Learned estimates of DFT results for possibly hypothetical materials (not calculations)

amorphous C35B30N20Si15 at 2.689 g/cm³ | ML-r²SCAN+rVV10 (remark: a learned potential made the glass) | E$_{form}$ -0.12 eV per atom